A fitted model's guesses:

ML-r2SCAN meta-GGA run on AsSU (P4/nmm) finished: interband part of Im ε(ω) at a photon energy of 0.5 eV = 25.2
ML-r2SCAN meta-GGA run on Au₄Nb₃Pt₇ (C2/m) finished: intensity reflection coefficient at 633 nm = 57.6 %